crystal, functional, remark, E_c − E_F at the interface [eV]
NbC(100) contact to monolayer MoTe₂, ML-r2SCAN+rVV10 with HSE06 band edges, this method failed a lab check, 0.25
ZrSiTe contact to monolayer GaS, ML-r2SCAN+rVV10 with HSE06 band edges, this method failed a lab check, 1.33
Ru(101̄1) contact to monolayer antimonene, ML-r2SCAN+rVV10 with HSE06 band edges, this method failed a lab check, 0.95
monolayer PtTe2 on RuAl(110), ML-r2SCAN+rVV10 with HSE06 band edges, this method failed a lab check, 0.96
monolayer Bi2Te3 on As(01-12), ML-r2SCAN+rVV10 with HSE06 band edges, this method failed a lab check, -0.53
HfTe₂ contact to monolayer SnSe, ML-r2SCAN+rVV10 with HSE06 band edges, this method failed a lab check, 1.44
ZrC(100) contact to monolayer MoSi₂N₄, ML-r2SCAN+rVV10 with HSE06 band edges, this method failed a lab check, 0.18
TiC(100) contact to monolayer Bi₂Se₃, ML-r2SCAN+rVV10 with HSE06 band edges, this method failed a lab check, -0.68
RhTe₂ contact to monolayer PbI₂, ML-r2SCAN+rVV10 with HSE06 band edges, this method failed a lab check, 0.78
monolayer SnS2 on Cu(100), ML-r2SCAN+rVV10 with HSE06 band edges, this method failed a lab check, 0.47
Pd(111) contact to monolayer BiOI, ML-r2SCAN+rVV10 with HSE06 band edges, this method failed a lab check, -0.24
Td-WTe₂ contact to monolayer GaS, ML-r2SCAN+rVV10 with HSE06 band edges, this method failed a lab check, 1.09
Ti(0001) contact to monolayer HfSe₂, ML-r2SCAN+rVV10 with HSE06 band edges, this method failed a lab check, 0.32
Co(0001) contact to monolayer α-In₂Se₃ (tetrahedral In down), ML-r2SCAN+rVV10 with HSE06 band edges, this method failed a lab check, 0.14
VS₂ contact to monolayer GeS, ML-r2SCAN+rVV10 with HSE06 band edges, this method failed a lab check, 2.09
monolayer WSSe (S side down) on Au(111), ML-r2SCAN+rVV10 with HSE06 band edges, this method failed a lab check, 0.62
HfSiS contact to monolayer WSSe (Se side down), ML-r2SCAN+rVV10 with HSE06 band edges, this method failed a lab check, 1.48
As(011̄2) contact to monolayer SnS, ML-r2SCAN+rVV10 with HSE06 band edges, this method failed a lab check, 1.25
monolayer phosphorene on In(101), ML-r2SCAN+rVV10 with HSE06 band edges, this method failed a lab check, 0.33
Ta₂Se contact to monolayer MoSi₂N₄, ML-r2SCAN+rVV10 with HSE06 band edges, this method failed a lab check, 0.29
Nb(100) contact to monolayer WS₂, ML-r2SCAN+rVV10 with HSE06 band edges, this method failed a lab check, 0.69
monolayer MoTe2 on PtTe2, ML-r2SCAN+rVV10 with HSE06 band edges, this method failed a lab check, 0.62
Mo(110) contact to monolayer Sb₂Te₃, ML-r2SCAN+rVV10 with HSE06 band edges, this method failed a lab check, -0.27
monolayer HfS2 on Mo(110), ML-r2SCAN+rVV10 with HSE06 band edges, this method failed a lab check, 0.41